Estimates for ideal, clean interfaces

crystal, theory, work of separation [J m-2]
film of WSi₂(101) (I4/mmm) on Ti₅Te₄(110) (I4/m), ML-r²SCAN+rVV10, 1.2